Machine-learning estimates for known or invented materials

* monoclinic ZrFe<sub>3</sub>Si<sub>2</sub> (space group C2/m), (110)-oriented surface: ML-DFT-r2SCAN ΔE_H* (r2SCAN) -0.89 eV
* monoclinic Rh<sub>28</sub>Be<sub>3</sub>Sn<sub>5</sub> (space group Cm), (001)-oriented surface: ML-RPBE adsorption energy of atomic chlorine at the GGA-RPBE level -0.79 eV
* Hf3Ni8Ga (space group R3m), (11-23) surface: ML-RPBE adsorption energy of atomic oxygen at the GGA-RPBE level -1.58 eV
* HgLa3Te2 (space group P6222), (10-12) surface: ML-RPBE CH<sub>3</sub> adsorption energy (RPBE) 0.38 eV
* tetragonal Be<sub>5</sub>B<sub>3</sub> (space group I4/mcm), (213)-oriented surface: ML-DFT-r2SCAN ΔE_O* (r2SCAN) -2.42 eV
* tetragonal Pr<sub>2</sub>Cd<sub>3</sub>Sb<sub>4</sub> (space group I4/mmm), (114)-oriented surface: ML-RPBE CO adsorption energy (RPBE) -0.37 eV
* orthorhombic WPuSe<sub>4</sub> (space group Cmmm), (010)-oriented surface: ML-RPBE adsorption energy of atomic hydrogen at the GGA-RPBE level 0.60 eV
* rhombohedral Zn<sub>3</sub>WSe<sub>6</sub> (space group R3), (11-23)-oriented surface: ML-RPBE adsorption energy of atomic hydrogen at the GGA-RPBE level 0.05 eV
* monoclinic Ru<sub>2</sub>Pt<sub>3</sub> (space group C2/c), (20-1)-oriented surface: ML-BEEF-vdW, on RPBE's structures adsorption energy ΔE_H calculated with the BEEF-vdW functional -0.38 eV
* monoclinic Ca<sub>3</sub>PdLa<sub>3</sub> (space group C2/m), (201)-oriented surface: ML-RPBE adsorption energy of atomic hydrogen at the GGA-RPBE level -0.76 eV
* hexagonal TlPa<sub>3</sub>N<sub>2</sub> (space group P6<sub>3</sub>/mmc), (0001)-oriented surface: ML-RPBE OH adsorption energy (RPBE) -2.05 eV
* Hf4Ge2N3 (space group P-3m1), (0001) surface: ML-RPBE adsorption energy of atomic hydrogen at the GGA-RPBE level -0.03 eV
* rhombohedral SrCdGe<sub>4</sub>O<sub>10</sub> (space group R3m), (10-17)-oriented surface: ML-RPBE adsorption energy of atomic hydrogen at the GGA-RPBE level -0.35 eV
* trigonal RuIr<sub>2</sub> (space group P-3m1), (01-11)-oriented surface: ML-RPBE adsorption energy of atomic oxygen at the GGA-RPBE level 0.48 eV
* orthorhombic La<sub>3</sub>GeTe<sub>2</sub> (space group Immm), (100)-oriented surface: ML-RPBE adsorption energy of atomic hydrogen at the GGA-RPBE level 0.03 eV
* Zn4Si3 (space group P6/mmm), (0001) surface: ML-RPBE adsorption energy of atomic hydrogen at the GGA-RPBE level 0.17 eV